LaPt4Ga2Ni (R-3m) was studied in ML-DFT (r2SCAN), where its lowest Drude plasma frequency equals 2.56 eV.
Within ML-DFT (r2SCAN), CrBi2Rh3N3 (Cm) is found to have a lowest Drude plasma frequency of 1.50 eV.
Within ML-DFT (r2SCAN), ScMgPt2Ga2 (P-3m1) is found to have a lowest Drude plasma frequency of 5.56 eV.
Within ML-DFT (r2SCAN), BaGa4Au8 (I4/mmm) is found to have a lowest Drude plasma frequency of 4.89 eV.
ZrNb6Zn2Ru4 (Cmmm) was studied in ML-DFT (r2SCAN), where its lowest Drude plasma frequency equals 2.37 eV.
AgSnSi2Se4 (Fmm2) was studied in ML-DFT (r2SCAN), where its lowest Drude plasma frequency equals 1.04 eV.
Within ML-DFT (r2SCAN), K3Ni4N4 (Immm) is found to have a lowest Drude plasma frequency of 0.19 eV.
Ba2Ru2As2Sc (C2/m) was studied in ML-DFT (r2SCAN), where its lowest Drude plasma frequency equals 1.33 eV.
Mg3TaSn6SbRh9 (I4/mmm) was studied in ML-DFT (r2SCAN), where its lowest Drude plasma frequency equals 2.24 eV.
Ag2Pd14Mg9 (I4/m) was studied in ML-DFT (r2SCAN), where its lowest Drude plasma frequency equals 4.64 eV.
Within ML-DFT (r2SCAN), La12Nb16Cu3Sn6N2 (Cm) is found to have a lowest Drude plasma frequency of 1.23 eV.
Within ML-r2SCAN+rVV10, La12IrRhCl20 (P-1) is found to have a lowest Drude plasma frequency of 0.26 eV.
LaAuTl (P-62m) was studied in ML-DFT (r2SCAN), where its lowest Drude plasma frequency equals 1.83 eV.
Within ML-DFT (r2SCAN), Fe3AlB4 (Pmmm) is found to have a lowest Drude plasma frequency of 2.10 eV.
Ti4As3Se (P2/c) was studied in ML-r2SCAN+rVV10, where its lowest Drude plasma frequency equals 2.32 eV.
SrMg5Ga2 (Immm) was studied in ML-DFT (r2SCAN), where its lowest Drude plasma frequency equals 4.12 eV.
Within ML-DFT (r2SCAN), Sc3LaCo4 (P4/mmm) is found to have a lowest Drude plasma frequency of 3.18 eV.
Within ML-r2SCAN+rVV10, Y2Ag (I4/mmm) is found to have a lowest Drude plasma frequency of 2.39 eV.
Ag4Sb3S8 (R-3m) was studied in ML-r2SCAN+rVV10, where its lowest Drude plasma frequency equals 2.15 eV.
Within ML-DFT (r2SCAN), CaMg3Al2 (Immm) is found to have a lowest Drude plasma frequency of 3.10 eV.
Within ML-DFT (r2SCAN), GdRhPtV (I-4m2) is found to have a lowest Drude plasma frequency of 2.77 eV.
W2Co5Rh (C2/c) was studied in ML-DFT (r2SCAN), where its lowest Drude plasma frequency equals 2.22 eV.
Ca2Ga8Ge4Mo7 (Immm) was studied in ML-DFT (r2SCAN), where its lowest Drude plasma frequency equals 1.74 eV.
Hf2TiIr2In3 (Amm2) was studied in ML-DFT (r2SCAN), where its lowest Drude plasma frequency equals 1.69 eV.
BaGa6 (P4/mmm) was studied in ML-DFT (r2SCAN), where its lowest Drude plasma frequency equals 2.41 eV.
Within ML-DFT (r2SCAN), Y2Au3Sn (Pmm2) is found to have a lowest Drude plasma frequency of 3.51 eV.
Sr2Pd3AgZn4 (P-4m2) was studied in ML-DFT (r2SCAN), where its lowest Drude plasma frequency equals 3.96 eV.
CuNi12Ge3 (P4/mbm) was studied in ML-DFT (r2SCAN), where its lowest Drude plasma frequency equals 2.12 eV.
Within ML-r2SCAN+rVV10, SrYCuZn (R3m) is found to have a lowest Drude plasma frequency of 2.57 eV.
Tl6Ba2N (P2_1/c) was studied in ML-DFT (r2SCAN), where its lowest Drude plasma frequency equals 1.71 eV.
Within ML-DFT (r2SCAN), Mn5Tc (Pm) is found to have a lowest Drude plasma frequency of 1.69 eV.
Ta4Ni4Os2Pt (P4/mcc) was studied in ML-DFT (r2SCAN), where its lowest Drude plasma frequency equals 1.98 eV.